Machine-learning estimates, not calculations

ML-predicted r2SCAN+rVV10 run on P63/mmc Nd(0001) on I4/mmm KAgO(101) (remark: this method failed a lab check: work of separation) finished: work of separation (WoS) = 1 J/m²
ML-predicted r2SCAN+rVV10 run on cubic InTe(110) grown on orthorhombic TaB(010) finished: work of separation (WoS) = 2.8 J/m²
ML-predicted r2SCAN+rVV10 run on cubic YPd3(111) grown on hexagonal WC(11-20) finished: work of separation (WoS) = 4 J/m²
ML-predicted r2SCAN+rVV10 run on cubic LaH2(110) grown on orthorhombic LaInO3(100) (remark: this method failed a lab check: work of separation) finished: work of separation (WoS) = 1.9 J/m²
ML-predicted r2SCAN+rVV10 run on Pb(001) on MoSi-ended Mo3Si(001) (A15 structure) (remark: this method has passed no lab check, and failed one on pairs that react) finished: interfacial cleavage energy = 1.7 J/m²
ML-predicted r2SCAN+rVV10 run on F-43m AlP(110) on Fdd2 PdF4(100) finished: work of separation (WoS) = 4.1 J/m²
ML-predicted r2SCAN+rVV10 run on orthorhombic CrB(111) grown on cubic ScNi2(110) finished: work of separation (WoS) = 4.9 J/m²
ML-predicted r2SCAN+rVV10 run on cubic Au(100) grown on monoclinic Nb2Se3(10-1) finished: work of separation (WoS) = 1 J/m²
ML-predicted r2SCAN+rVV10 run on Al(111) on a SnO2(100) substrate (remark: this method failed a lab check: a work of adhesion's change between two substrates) finished: interfacial cleavage energy = 3.3 J/m²
ML-predicted r2SCAN+rVV10 run on cubic ScPt(110) grown on hexagonal WS2(0001) (remark: this method failed a lab check: work of separation) finished: work of separation (WoS) = 0.9 J/m²
ML-predicted r2SCAN+rVV10 run on P-3m1 PtSe2(0001) on P63mc AlN(0001)A (remark: this method failed a lab check: work of separation) finished: work of separation (WoS) = 0.4 J/m²
ML-predicted r2SCAN+rVV10 run on I41md NbP(001) on P-3m1 Mg3Sb2(0001) (remark: this method failed a lab check: work of separation) finished: work of separation (WoS) = 2.5 J/m²
ML-predicted r2SCAN+rVV10 run on rhombohedral Ni3C(10-14) grown on cubic KBr(100) (remark: this method failed a lab check: work of separation) finished: work of separation (WoS) = 0.8 J/m²
ML-predicted r2SCAN+rVV10 run on cubic YB12(110) grown on cubic NiSi2(110) finished: work of separation (WoS) = 3.3 J/m²
ML-predicted r2SCAN+rVV10 run on orthorhombic Ta3N5(110) grown on orthorhombic ZnGeN2(010) finished: work of separation (WoS) = 1.7 J/m²
ML-predicted r2SCAN+rVV10 run on cubic ScNi2(110) grown on cubic Co2MnGe(110) finished: work of separation (WoS) = 4.1 J/m²
ML-predicted r2SCAN+rVV10 run on P-3m1 Pd3P2S8(0001) on P-3m1 Ge2As2Te5(0001) finished: work of separation (WoS) = 0.2 J/m²
ML-predicted r2SCAN+rVV10 run on Pn-3m SiC2N4(111) on R-3m RbHoSe2(10-14) finished: work of separation (WoS) = 0.8 J/m²
ML-predicted r2SCAN+rVV10 run on Fm-3m HoS(100) on Fm-3m PbS(110) (remark: this method failed a lab check: work of separation) finished: work of separation (WoS) = 0.9 J/m²
ML-predicted r2SCAN+rVV10 run on cubic Ta(110) grown on rhombohedral CuInO2(01-12) (remark: this method failed a lab check: work of separation) finished: work of separation (WoS) = 2.8 J/m²
ML-predicted r2SCAN+rVV10 run on cubic GdSb(100) grown on cubic Au(100) finished: work of separation (WoS) = 1.8 J/m²
ML-predicted r2SCAN+rVV10 run on Fm-3m PbTe(100) on Cmcm InBr(010) finished: work of separation (WoS) = 0.4 J/m²
ML-predicted r2SCAN+rVV10 run on cubic CoAl(110) grown on cubic LiBr(100) (remark: this method failed a lab check: work of separation) finished: work of separation (WoS) = 0.3 J/m²
ML-predicted r2SCAN+rVV10 run on hexagonal NbGe2(10-11) grown on trigonal Sb2Te(0001) finished: work of separation (WoS) = 1.1 J/m²
ML-predicted r2SCAN+rVV10 run on rhombohedral Fe2O3(01-12) grown on rhombohedral MgTiO3(01-12) finished: work of separation (WoS) = 2.9 J/m²
ML-predicted r2SCAN+rVV10 run on Pm-3m NbIr3(100) on P63/mmc SrAgP(10-14) (remark: this method failed a lab check: work of separation) finished: work of separation (WoS) = 2.8 J/m²
ML-predicted r2SCAN+rVV10 run on P4/nmm ZrSiS(001) on P63/mmc Er(10-10) finished: work of separation (WoS) = 2.2 J/m²
ML-predicted r2SCAN+rVV10 run on Cr(110) on NiSi2(110) (fluorite structure) (remark: this method has passed no lab check, and failed one on pairs that react) finished: interfacial cleavage energy = 3.8 J/m²
ML-predicted r2SCAN+rVV10 run on TiN(001) on Mo-ended SrMoO3(001) (cubic perovskite structure) (remark: this method has passed no lab check, and failed one on pairs that react) finished: interfacial cleavage energy = 1.9 J/m²
ML-predicted r2SCAN+rVV10 run on cubic RuAl(110) grown on cubic BeTe(110) (remark: this method failed a lab check: work of separation) finished: work of separation (WoS) = 1.6 J/m²
ML-predicted r2SCAN+rVV10 run on Ag(111) on a Sc-ended ScB2(11−21) substrate (remark: this method has passed no lab check, and failed one on pairs that react) finished: interfacial cleavage energy = 1.7 J/m²
ML-predicted r2SCAN+rVV10 run on cubic Mg2Si(110) grown on cubic BaS(100) finished: work of separation (WoS) = 0.5 J/m²